intermetallic Sc₂Hf₃ (R3̄m, rhombohedral) by ML-r2SCAN → bare plasma frequency ωpl 3.11 eV
Sc3Au2Ga3 (Cmcm) by ML-r2SCAN → bare plasma frequency ωpl 3.15 eV
intermetallic PaCo₂Zn (Fm3̄m, cubic) by ML-r2SCAN → bare plasma frequency ωpl 3.83 eV
intermetallic Zr₁₄FePt (P4/mmm, tetragonal) by ML-r2SCAN → bare plasma frequency ωpl 3.42 eV
intermetallic Fe₂Pt₉Zn (P4/mmm, tetragonal) by ML-r2SCAN → bare plasma frequency ωpl 4.44 eV
Tm₁₀In₆Co₂MoPt (P3̄1m, trigonal) by ML-r2SCAN → bare plasma frequency ωpl 2.30 eV
Sc3Co8Al (R3m) by ML-r2SCAN → bare plasma frequency ωpl 3.02 eV
intermetallic BaMgAu (P6̄2m, hexagonal) by ML-r2SCAN → bare plasma frequency ωpl 3.23 eV
intermetallic Ti₂VCo (Fm3̄m, cubic) by ML-r2SCAN → bare plasma frequency ωpl 3.34 eV
Al₂Cr₉C₇N₃ (Pm, monoclinic) by ML-r2SCAN → unscreened plasma frequency ωp from the r²SCAN functional 1.93 eV
H₂Zn₄GeAs₃ (Imm2, orthorhombic) by ML-r2SCAN → bare plasma frequency ωpl 3.05 eV
intermetallic Nb₂WRe (R3̄m, rhombohedral) by ML-r2SCAN → bare plasma frequency ωpl 6.68 eV
intermetallic Ho₆PtBi₂ (P6̄2m, hexagonal) by ML-r2SCAN → bare plasma frequency ωpl 2.18 eV
Ca₄Sc₂SiAu₅ (Cmmm, orthorhombic) by ML-r2SCAN → bare plasma frequency ωpl 3.11 eV
intermetallic Ca₂Y₃Mg₂ (Cmmm, orthorhombic) by ML-r2SCAN → bare plasma frequency ωpl 2.36 eV
intermetallic LaCuAl₃ (P6₃/mmc, hexagonal) by ML-r2SCAN → bare plasma frequency ωpl 3.58 eV
cobalt iron selenide CoFeSe₃ (Pca2₁, orthorhombic) by ML-r2SCAN+rVV10 → bare plasma frequency ωpl 1.36 eV
intermetallic Pd₂MnNi₃ (P6₃/mmc, hexagonal) by ML-r2SCAN → bare plasma frequency ωpl 4.93 eV
intermetallic K₂Zn₃Bi₃ (P6₃/mcm, hexagonal) by ML-r2SCAN+rVV10 → bare plasma frequency ωpl 2.24 eV
calcium silver boride CaAg₄B (P6/mmm, hexagonal) by ML-r2SCAN → bare plasma frequency ωpl 5.42 eV
BaNiIrGe2 (Cccm) by ML-r2SCAN → bare plasma frequency ωpl 3.32 eV
lanthanum palladium germanide La₂PdGe₃ (Fmmm, orthorhombic) by ML-r2SCAN → bare plasma frequency ωpl 2.59 eV
yttrium zirconium rhodium silicide YZrRhSi₂ (C2/m, monoclinic) by ML-r2SCAN → bare plasma frequency ωpl 2.69 eV
ZrTi2Sb (Cmcm) by ML-r2SCAN, from the Fermi surface → ⟨ħω_p⟩ 2.63 eV